Estimated by a model fitted to DFT

surrogate r2SCAN+rVV10 predicts that the TiO2(112) (I4_1/amd)/CeO2(110) interface has a work of separation of 0.65 J/m².
surrogate r2SCAN+rVV10 gives the Ti5Te4(110)/AgAlTe2(110) interface (remark: this method failed a lab check: work of separation) a work of separation of 0.38 J/m².
surrogate r2SCAN+rVV10 gives the GeSe(001)/CaHCl(001) interface a work of separation of 0.25 J/m².
surrogate r2SCAN+rVV10 predicts that Fm-3m Au(111) on Cmcm ZrGe2(021) has a work of separation of 1.94 J/m².
surrogate r2SCAN+rVV10 gives the Na(100)/AlF3(11-20) interface (remark: this method failed a lab check: work of separation) a work of separation of 0.71 J/m².
surrogate r2SCAN+rVV10 predicts that the ZrRh3(100)/FeAs2(101) interface (remark: this method failed a lab check: work of separation) has a work of separation of 3.57 J/m².
surrogate r2SCAN+rVV10 gives the As(0001)/CaMoO4(112) interface (remark: this method failed a lab check: work of separation) a work of separation of 0.37 J/m².
surrogate r2SCAN+rVV10 predicts that Ga(010)/B-terminated MoB2(0001) (remark: this method has passed no lab check, and failed one on pairs that react) has a work of separation of 2.27 J/m².
surrogate r2SCAN+rVV10 predicts that the PtCoO2(0001)/Cu2GeTe3(101) interface has a work of separation of 3.16 J/m².
surrogate r2SCAN+rVV10 gives the Ni3Sn4(100)/NbGa3(001) interface a work of separation of 2.74 J/m².
surrogate r2SCAN+rVV10 gives the Ti4O5(100)/GaAs(111)A interface (remark: this method failed a lab check: work of separation) a work of separation of 1.95 J/m².
surrogate r2SCAN+rVV10 predicts that Pm-3m ScAl3(110) on I-42d ZnSnP2(110) (remark: this method failed a lab check: work of separation) has a work of separation of 1.95 J/m².
surrogate r2SCAN+rVV10 gives the Nb3Se4(10-10)/CdP2(010) interface (remark: this method failed a lab check: work of separation) a work of separation of 1.15 J/m².
surrogate r2SCAN+rVV10 predicts that the BeO(10-10)/SrCaSn(001) interface has a work of separation of 1.03 J/m².
surrogate r2SCAN+rVV10 predicts that P3m1 CuScS2(11-20) on Pm-3m Na3OCl(100) has a work of separation of 1.83 J/m².
surrogate r2SCAN+rVV10 predicts that Zn(0001) on Ti-ended CaTiO3(010) (orthorhombic perovskite structure) (remark: this method failed a lab check: a work of adhesion's change between two substrates) has a work of separation of 0.7 J/m².
surrogate r2SCAN+rVV10 predicts that the Mo5Si3(110)/ZnSb2O6(100) interface (remark: this method failed a lab check: work of separation) has a work of separation of 3.36 J/m².
surrogate r2SCAN+rVV10 gives the TaO2(100)/LiI(100) interface (remark: this method failed a lab check: work of separation) a work of separation of 0.35 J/m².
surrogate r2SCAN+rVV10 predicts that the Ag(111)/Sr3SnO(100) interface has a work of separation of 1.52 J/m².
surrogate r2SCAN+rVV10 gives P63/mmc Be(10-10) on P2/c YTaO4(001) (remark: this method failed a lab check: work of separation) a work of separation of 1.57 J/m².
surrogate r2SCAN+rVV10 gives the Ru2B3(10-10)/CdZnTe2(100) [zincblende (110)] interface (remark: this method failed a lab check: work of separation) a work of separation of 1.17 J/m².
surrogate r2SCAN+rVV10 predicts that Au(001)/Y-terminated YB2(0001) (remark: this method has passed no lab check, and failed one on pairs that react) has a work of separation of 3.49 J/m².
surrogate r2SCAN+rVV10 predicts that the Cs2ZrCl6(110)/SiO2(110) (I-42d) interface has a work of separation of 0.9 J/m².
surrogate r2SCAN+rVV10 predicts that R-3m Al4C3(0001) on Aem2 Bi2TeO5(100) has a work of separation of 0.96 J/m².